# Output of a DFT surrogate for possibly hypothetical materials (not first-principles results)

Formula & Space group & Case & Functional & Remark & Result \\
\hline
yttrium hafnium ruthenium oxide (Y2HfRuO6) & P21/c & neutral oxygen monovacancy, O-rich conditions & ML-r2SCAN & - & formation energy E_f 5.3 eV \\
ordered ZrGe0.125Sn0.875 & Pm & - & ML-r2SCAN & - & bulk modulus B 106 GPa \\
InAlAs (In fraction 0.125)/InGaP (In fraction 0.5) heterojunction grown on InP(001) & - & - & ML-HSE06 with spin–orbit coupling & this method failed a lab check & valence band offset ΔEv (positive if lower in the second layer) -0.1 eV \\
AlWO4 & C2/m & N on O's site & ML-r²SCAN with HSE06 band edges & further charges may be stable & transition level ε(+1/0) measured from the VBM 1.0 eV \\
strontium bismuth tantalum sulfide (SrBi2Ta2S9) & Cmc21 & V_{Sr} migration, ion charge: 2, path: the easiest & ML-r²SCAN on a learned potential's paths & - & migration energy 2.2 eV \\
chromium cobalt copper oxide (Cr3CoCu2O12) & P-1 & - & ML-r²SCAN+U & - & effective hole mass 9 m_0 \\
Mg6AsS4 & Cmcm & (001) surface & ML-r2SCAN & - & surface formation energy 0.6 J/m^2 \\
scandium hafnium oxide (Sc2Hf2O7) & Fd-3m & - & ML-HSE06 & - & estimated band-gap energy 4.0 eV \\
Cs2LaPaS4 & P2/m & S migration by the interstitial mechanism, path: the easiest & ML-r²SCAN on a learned potential's paths & - & migration energy 0.7 eV \\
AlP (110) [F-43m] deposited on Ca3AsN (100) [Pnma] & - & - & ML-r²SCAN+rVV10 with HSE06 band edges & - & valence band offset ΔEv (positive if lower in the substrate) -1.3 eV \\
glassy As-S-Si-Se (20 at.% S, 18 at.% Si and 8 at.% Se, balance As) & - & - & ML-r2SCAN & a learned potential made the glass & static dielectric constant 9 \\
melt-quenched amorphous Co-Y (12 at.% Y, balance Co) & - & - & ML-r2SCAN & a learned potential made the glass & material density 8.0 g/cc \\